Properties predicted by machine learning for possibly hypothetical materials

ML-r2SCAN+rVV10 run on BaPb2Br6(110) [Pmn2_1] finished: ionization energy = 6.85 eV
ML-r2SCAN+rVV10 run on NaScSiO4(010) [Pnma] finished: ionization energy = 5.99 eV
ML-r²SCAN run on Ag2W2O7(010) [P-1] finished: ionization energy = 6.73 eV
ML-r²SCAN run on BeIr2Se4(100) [Fd-3m] finished: ionization energy = 5.13 eV
ML-r²SCAN run on CaZnSi3O8(100) [P-1] finished: ionization energy = 7.18 eV
ML-r²SCAN run on Au2CuYO4 [P-3m1], (10-10) surface finished: ionization energy = 5.09 eV
ML-r2SCAN+rVV10 run on CsLiHfS3(011) [Cmcm] finished: ionization energy = 5.12 eV
ML-r²SCAN run on InAl3Sb4 [I-42m], (102) surface finished: ionization energy = 5.07 eV
ML-r²SCAN run on Tl2Se3(10-1) [C2/c] finished: ionization energy = 4.68 eV
ML-r2SCAN+rVV10 run on Zn3(SbO4)2(100) [P2_1/c] finished: ionization energy = 7.20 eV
ML-r2SCAN+rVV10 run on SiTe3(010) [Cc] finished: ionization energy = 5.12 eV
ML-r2SCAN+rVV10 run on In3Se4S(100) [P1] finished: ionization energy = 5.97 eV
ML-r²SCAN run on CaCu2O4(011) [C2/m] finished: ionization energy = 6.23 eV
ML-r2SCAN+rVV10 run on Cu2WTe4 [P-42c], (101) surface finished: ionization energy = 4.87 eV
ML-r²SCAN run on Gd3LaTa12O36 [P1], (-111) surface finished: ionization energy = 6.77 eV
ML-r²SCAN run on SiBPN4 [R3], (10-11) surface finished: ionization energy = 6.25 eV
ML-r²SCAN run on SrNb3F9(2-10) [P-1] finished: ionization energy = 4.54 eV
ML-r2SCAN+rVV10 run on YSbSe4 [Cm], (010) surface finished: ionization energy = 5.66 eV
ML-r²SCAN run on Mg2PSe(11-20) [R3m] finished: ionization energy = 4.34 eV
ML-r2SCAN+U+rVV10 run on NdScO3 [Pnma], (21-1) surface (remark: 4f levels left out) finished: ionization energy = 6.20 eV
ML-r²SCAN run on K2Se2 [Immm], (011) surface finished: ionization energy = 3.53 eV
ML-r²SCAN run on BaZr4N6 [P1], (112) surface finished: ionization energy = 3.64 eV
ML-r²SCAN run on AgScI4(100) [I-4] finished: ionization energy = 6.68 eV
ML-r²SCAN run on In6MoO12(0001) [R-3] finished: ionization energy = 7.14 eV